| crystal | space group | theory | result |
|---|---|---|---|
| K2 Pt1 Se2 | Cmc2_1, #36 | ML-DFT (r2SCAN) | zero-point energy (ZPE) 23.6 meV per atom |
| Ag1 Ca3 | Pnma, #62 | ML-DFT (r2SCAN) | longitudinal speed of sound 3.64 km s⁻¹ |
| Ge2 Ni9 Rh3 V6 W2 | Pmm2, #25 | ML-DFT (r2SCAN) | E 242 GPa |
| B6 Fe12 Mg3 Pd8 | Fm-3m, #225 | ML-DFT (r2SCAN) | unsigned degree of spin polarisation at E_F 41.7 % |